Q: What does ML-r²SCANh give for tetragonal Ag8 Cd4 Ge1 Se16 Si3 in No. 119?
A: The estimated E_gap is 1.2 eV.

Q: What does ML-r²SCAN+rVV10 with HSE06 band edges give for Fe(110) deposited on WO3(010)?
A: The Schottky barrier Φ_n is -0.1 eV.

Task: estimate the ML-r²SCAN with hybrid band edges result for Ta0.7Si0.3O2.35 in contact with MoS2 monolayer (remark: a learned potential made the glass; this method failed a lab check).
Answer: conduction band offset (barrier for electrons) 1.2 eV

Task: estimate the ML-r2SCAN result for trigonal Rb3KBe2F8 (rubidium potassium beryllium fluoride) in No. 164.
Answer: electron effective mass m* 0.6 m₀